Task: estimate the ML-r2SCAN with HSE06 band edges result for a Ca5Ag3/4H-SiC(0001) stack (remark: this method failed a lab check).
Answer: electron barrier 1.23 eV

Task: estimate the ML-r2SCAN with HSE06's shift result for a-Ge25.5Si6.5Ba2O66 (remark: a learned potential made the glass; this method failed a lab check).
Answer: predicted Tauc gap 4.89 eV

Q: What does ML-r2SCAN+rVV10 with HSE06 band edges give for P63/mmc Ti(0001) on F-43m CuI(110) (remark: this method failed a lab check)?
A: The electron barrier is 1.00 eV.

Task: estimate the ML-HSE06 result for triclinic Cu3Fe2Sc6MgO15 in P-1, triclinic.
Answer: predicted band gap 2.12 eV

Q: What does ML-r2SCAN give for KSiF5 in P2?
A: The electron effective mass is 0.61 electron masses.

Q: What does ML-r2SCAN give for a neutral In vacancy in CsInPb3W2O14 in Fmm2 (In-rich)?
A: The formation energy is 8.42 eV.

Task: estimate the ML-r2SCAN and r2SCAN+rVV10 result for orthorhombic Sr2BaSiP3 in Fdd2, orthorhombic.
Answer: static dielectric constant 16.4

Task: estimate the ML-r2SCAN+rVV10 result for orthorhombic Sc3AsO6 in Pbca, orthorhombic (T/K = 300).
Answer: isotopically pure lattice thermal conductivity 4.4 W/(m K)